Values estimated by a neural network for materials that may not exist (not calculations)

| formula | space group | case | method | E_mig [eV] |
|---|---|---|---|---|
| Zn₅OSe₄ | I-4m2, no. 119 | interstitial Se (Seᵢ) diffusion, ion charge: 2, path: the easiest | ML-r2SCAN on a learned potential's paths | 0.43 |
| ScMoN2 | C2/m | N migration by the vacancy mechanism, path: the easiest | ML-r2SCAN on a learned potential's paths | 2.92 |
| V₃O | Pm-3n, no. 223 | interstitial vanadium diffusion, path: the easiest | ML-r2SCAN on a learned potential's paths | 0.35 |
| MgSiTeO₅ | P-1, no. 2 | Si diffusion via vacancies, ion charge: 3, path: the easiest | ML-r2SCAN on a learned potential's paths | 2.32 |
| Sr3B(CN2)2F5 | Cm | F migration by the interstitial mechanism, charge: -1, path: the easiest | ML-r2SCAN on a learned potential's paths | 0.26 |
| Ba2Sr2Bi2Te | I4/mmm | Ba migration by the interstitial mechanism, charge: 2, path: the easiest | ML-HSE06 on a learned potential's paths | 0.63 |
| LiInSn₂P₄ | I-4, no. 82 | Sn diffusion via vacancies, ion charge: 3, path: the easiest | ML-HSE06 on a learned potential's paths | 1.27 |
| GaAl7Sb8 | F-43m | Al migration by the interstitial mechanism, charge: 3, path: the easiest | ML-r2SCAN+rVV10 on a learned potential's paths | 0.82 |
| ZnMnSe₂ | R3m, no. 160 | Mn diffusion via vacancies, ion charge: 2, path: the easiest | ML-r2SCAN on a learned potential's paths | 0.93 |
| Mg₂CoW₂O₉ | P-1, no. 2 | Mg diffusion via vacancies, ion charge: 2, path: the easiest | ML-HSE06 on a learned potential's paths | 1.52 |
| Ba₄TiAs₄ | P4₂/nmc, no. 137 | interstitial Ba (Baᵢ) diffusion, ion charge: 3, path: the easiest | ML-r2SCAN+rVV10 on a learned potential's paths | 0.46 |
| CsThSe₂F | P2₁/m, no. 11 | interstitial F (Fᵢ) diffusion, ion charge: -1, path: the easiest | ML-r2SCAN+rVV10 on a learned potential's paths | 0.53 |